Estimated by a model fitted to DFT

compound, functional, remark, work of separation W_sep [J m-2]
tetragonal Pt3Ge(112) on a cubic Mo(100) substrate, ML-estimated r2SCAN+rVV10, -, 4.66
Fm-3m Ir(111) on Im-3m W(111), ML-estimated r2SCAN+rVV10, -, 5.79
cubic SmRh(111) on a rhombohedral ZnTiO3(0001) substrate, ML-estimated r2SCAN+rVV10, this method failed a lab check: work of separation, 2.81
hexagonal Ti2GaC(0001) on a hexagonal GaN(0001)B substrate, ML-estimated r2SCAN+rVV10, this method failed a lab check: work of separation, 4.74
TaN(11-20) [P-62m] on a cubic ZnGa2O4(100) substrate, ML-estimated r2SCAN+rVV10, this method failed a lab check: work of separation, 1.6
cubic ZrW2(100) on a tetragonal W2B(101) substrate, ML-estimated r2SCAN+rVV10, -, 5.36
cubic BaMoO3(111) on a trigonal SrGeTeO6(0001) substrate, ML-estimated r2SCAN+rVV10, this method failed a lab check: work of separation, 1.53
orthorhombic BaH2(011) on a rhombohedral RbLuO2(0001) substrate, ML-estimated r2SCAN+rVV10, -, 0.21
hexagonal ZrTe(10-10) on a cubic GaSb(110) substrate, ML-estimated r2SCAN+rVV10, this method failed a lab check: work of separation, 0.25
hexagonal TaSi2(10-10) on a cubic K2Se(110) substrate, ML-estimated r2SCAN+rVV10, this method failed a lab check: work of separation, 1.08
K(110) on In2O3(01−12) (corundum structure), ML-estimated r2SCAN+rVV10, this method failed a lab check: a work of adhesion's change between two substrates, 0.96
hexagonal Tc(10-10) on a hexagonal MoP(0001) substrate, ML-estimated r2SCAN+rVV10, -, 5.48
hexagonal SrPd5(0001) on an orthorhombic Co2Si(001) substrate, ML-estimated r2SCAN+rVV10, -, 3.85
hexagonal BaAgP(11-20) on a rhombohedral Sb2Te3(0001) substrate, ML-estimated r2SCAN+rVV10, -, 0.67
cubic PrHg(100) on a tetragonal Ba2CaWO6(001) substrate, ML-estimated r2SCAN+rVV10, this method failed a lab check: work of separation, 1.91
Pm-3m ScAl3(100) on Pa-3 CuS2(100), ML-estimated r2SCAN+rVV10, -, 3.11